# Neural-network predictions (not simulated directly)

an ML model of a dielectric-dependent hybrid with spin–orbit coupling run on La0.5Bi0.5Sc0.5In0.5O3/SrSnO3 (substrate: BaSnO3(001)) (remark: this method failed a lab check) finished: conduction-band offset (second layer minus the first layer) = -1.29 eV
ML-r²SCAN run on Be2WO5 (space group Cmcm), (100) surface finished: surface energy = 0.62 J m-2
ML-HSE06 with spin–orbit coupling run on AlxGa1−xSb (x = 0.5625)/AlAs1−xSbx (x = 0.6875) (substrate: InAs0.8125P0.1875(110)) (remark: this method failed a lab check) finished: valence-band offset (first layer minus the second layer) = 0.43 eV
ML-r²SCAN run on Zn15Ag3Sn6Bi8Pd10 (space group R3m) finished: formation energy per atom = -0.24 eV per atom
ML-r²SCAN run on orthorhombic Sb2WO6 (space group Aea2) finished: formation energy per atom = -1.79 eV per atom
ML-r²SCAN with HSE06 band edges run on cubic Sr(NO3)2 (space group Pa-3), lithium-on-strontium substitution (remark: further charges may be stable) finished: acceptor ionization energy (−/0) = 2.16 eV
ML-r²SCAN run on crystalline Ti3ScCa4/a-SiO2 (remark: a learned potential made the glass) finished: rigid work of separation = 3.33 J m-2
ML-r²SCAN run on a-(La2O3)0.471(HfO2)0.279(ZrO2)0.147(TiO2)0.103 (remark: a learned potential made the glass) finished: total dielectric constant (electronic + ionic) = 24.5
ML-DD-RSH-CAM run on tetragonal Ba3In2O6 (space group I4/mmm), potassium-on-barium substitution (remark: further charges may be stable) finished: acceptor ionization energy (−/0) = 1.06 eV
ML-r²SCAN+U run on CoSi2O2(PO4)2 (space group P21/c), Co and Si on each other's sites, charge: 0 finished: close anti-site pair energy = 2.71 eV
an ML model of the study of a defect (r²SCAN, against HSE06's band edges) run on orthorhombic SrLaAl3O7 (space group Cmm2), interstitial gold atom (remark: further charges may be stable) finished: defect formation enthalpy at mid-gap E_F under the growth conditions most favourable to the defect = 3.16 eV
ML-r²SCAN+rVV10 run on Pd13Te3(111) [Fd-3m]/AgScO2(01-12) [R-3m], coincidence cell 2 (remark: this method failed a lab check) finished: work of separation (WoS) = 1.36 J m-2
ML-r²SCAN with HSE06 band edges run on IrO2 contact to AlGaAs2(001) (remark: this method failed a lab check) finished: Schottky barrier to the conduction band = 1.39 eV
ML-r²SCAN+rVV10 with HSE06 band edges run on P-3m1 CaMg2Bi2(0001) on P-3m1 Cs2PtC2(11-20) finished: valence-band offset (film minus the substrate) = 1.19 eV
ML-r²SCAN run on Tb2Zn2Ga3 (space group Cmcm) (remark: 4f levels left out) finished: predicted electronic band gap = 0.00 eV
ML-r²SCAN+rVV10 run on SrWO4(101) [I4_1/a]/AlSb(110) [F-43m] (remark: this method failed a lab check) finished: work of separation (WoS) = 0.53 J m-2